Cs<sub>2</sub>LiBCl<sub>6</sub> (Fm-3m, cubic); ML-r2SCAN+U+rVV10 shifted to the HSE06 gap; estimated onset above band gap 0.359 eV
LiCu<sub>3</sub>MgSi<sub>2</sub>S<sub>7</sub> (Cc, monoclinic); ML-r2SCAN shifted to the HSE06 gap; estimated onset above band gap 0.141 eV
MnTiTe<sub>3</sub> (C2/c, monoclinic); ML-r2SCAN+U shifted to the HSE06 gap; estimated onset above band gap 0.158 eV
Y<sub>3</sub>NiAlS<sub>7</sub> (P6<sub>3</sub>, hexagonal); ML-r2SCAN shifted to the HSE06 gap; estimated onset above band gap 0.107 eV
Ce<sub>8</sub>Gd<sub>2</sub>O<sub>19</sub> (P-4m2, tetragonal); ML-r2SCAN+U shifted to the HSE06 gap; estimated onset above band gap 0.201 eV
Y3Mg2BiS8 (R-3m); ML-r2SCAN shifted to the HSE06 gap; estimated onset above band gap 0.544 eV
BeBiMnSbO<sub>6</sub> (I-4m2, tetragonal); ML-r2SCAN+U shifted to the HSE06 gap; estimated onset above band gap 0.514 eV
LiGdPdSn (F-43m); ML-r2SCAN shifted to the HSE06 gap; estimated onset above band gap 0.580 eV
Hg3Se2Br2 (I213); ML-r2SCAN+rVV10 shifted to the HSE06 gap; estimated onset above band gap 0.210 eV
Sn<sub>12</sub>H<sub>12</sub>SrCl<sub>2</sub>N<sub>2</sub>O<sub>2</sub> (P-1, triclinic); ML-r2SCAN+rVV10 shifted to the HSE06 gap; estimated onset above band gap 0.182 eV
K2AgGa3F12 (R-3m); ML-r2SCAN shifted to the HSE06 gap; estimated onset above band gap 1.414 eV
C<sub>12</sub>H<sub>20</sub>I<sub>8</sub>N<sub>2</sub>Ni<sub>3</sub>O<sub>2</sub> (P-1, triclinic); ML-r2SCAN+rVV10 shifted to the HSE06 gap; estimated onset above band gap 0.133 eV
CsBiTe<sub>2</sub> (R-3m, rhombohedral); ML-r2SCAN shifted to the HSE06 gap + spin-orbit coupling; estimated onset above band gap 0.244 eV
HgGe<sub>2</sub>LuO<sub>7</sub> (C2, monoclinic); ML-r2SCAN+U shifted to the HSE06 gap; estimated onset above band gap 0.071 eV
LuHo<sub>3</sub>S<sub>6</sub> (P2<sub>1</sub>/m, monoclinic); ML-r2SCAN shifted to the HSE06 gap (remark: 4f levels left out); estimated onset above band gap 0.761 eV
ordered K<sub>0.75</sub>Rb<sub>0.25</sub>LiNbOF<sub>5</sub> (Cm, monoclinic); ML-r2SCAN shifted to the HSE06 gap; estimated onset above band gap 0.072 eV
C16H20N2O8 (P-1); ML-r2SCAN+rVV10 shifted to the HSE06 gap; estimated onset above band gap 0.071 eV
Si<sub>2</sub>Sn<sub>2</sub>Te<sub>2</sub>Pb<sub>4</sub>S<sub>9</sub> (C2/c, monoclinic); ML-r2SCAN+rVV10 shifted to the HSE06 gap; estimated onset above band gap 0.233 eV
Ba<sub>2</sub>GeS<sub>4</sub> (P2<sub>1</sub>/c, monoclinic); ML-r2SCAN+rVV10 shifted to the HSE06 gap; estimated onset above band gap 0.199 eV
N<sub>22</sub>Rb<sub>16</sub>F<sub>6</sub>O<sub>2</sub>S<sub>2</sub> (P-1, triclinic); ML-r2SCAN+rVV10 shifted to the HSE06 gap; estimated onset above band gap 0.135 eV
Rb<sub>2</sub>CuGaP<sub>2</sub> (Ibam, orthorhombic); ML-r2SCAN+rVV10 shifted to the HSE06 gap; estimated onset above band gap 0.519 eV
C<sub>4</sub>H<sub>12</sub>O<sub>14</sub>P<sub>2</sub>Zn (P-1, triclinic); ML-r2SCAN+rVV10 shifted to the HSE06 gap; estimated onset above band gap 0.157 eV
C15H15BrCuN3 (Cmc21); ML-r2SCAN+rVV10 shifted to the HSE06 gap; estimated onset above band gap 0.052 eV
Na<sub>4</sub>La<sub>2</sub>TbScSe<sub>2</sub>S<sub>6</sub> (P1, triclinic); ML-r2SCAN shifted to the HSE06 gap + spin-orbit coupling (remark: 4f levels left out); estimated onset above band gap 0.291 eV